In place of calculations or measurements, all entries below give a machine-learned model's estimate of what the named method would yield. Some random noise has been added.

The total complex binding energy (summed formation energies of the neutral constituents minus that of the neutral cluster) that ML-estimated HSE assigns to a complex of one vacancy and one Mg and two Zn on adjoining lattice sites in α-Ge is about 3.5 eV.
This section concerns Pd(001) deposited over 8.0e14 chlorine atoms per square centimetre on rutile-type IrO2(110) (remark: this method has passed no lab check, and failed one on pairs that react), whose relaxed separation work (lower of the values for leaving the impurity on the film or on the substrate) in ML-estimated r2SCAN+rVV10 is about 1.2 J/m^2.
For a boron–sulfur defect pair (BHf–SO) in o-HfO2 (Pca21, #29), ML-estimated HSE gives the binding energy (positive if they attract) (between neutral defects) as about 1.6 eV.
Evaluating the relaxed work of adhesion for Al(001) bonded to cubic perovskite-type SrVO3(110) with 2.4 atoms of hydrogen per square nanometre in between (remark: not checked against measurements) with ML-estimated r²SCAN gives 1.2 J/m^2.
Estimated binding energy for neutral defects (isolated defects minus complex) for Br on O's site next to interstitial Au in rhombohedral LaAlO3 (R-3c) (ML-estimated HSE): about 2.71 eV.
The ML-estimated HSE number for the binding energy (cost of moving the two defects far apart, all species neutral) of the product of one cobalt atom adsorbed on the sheet falling into an empty W lattice site in 1L WSe2 is 4.0 eV.
For a system consisting of Al on Si's site next to interstitial W in diamond cubic Si (Fd-3m), the ML-estimated HSE binding energy for neutral defects (isolated defects minus complex) is 1.7 eV.
If ML-estimated HSE is used for interstitial Ni next to interstitial Sc in cubic Y2O3 (Ia-3), the resulting binding energy (positive if they attract) (between neutral defects) is about 0.8 eV.
The ML-estimated HSE value of the binding energy of the complex (neutral pair from neutral constituents, positive means attraction) for the ($\mathrm{Zn_{Ti}}$ + $\mathrm{V_{Sr}}$) complex in tetragonal SrTiO$_{3}$ (I4/mcm) is -1.45 eV.
With the ML-estimated r2SCAN+rVV10 functional, the interfacial work of separation for Pt(111) in contact with rutile-type RuO2(100) across an interface containing chlorine at an areal density of 2.9 nm^-2 (remark: this method has passed no lab check, and failed one on pairs that react) works out to 1.1 J/m^2.
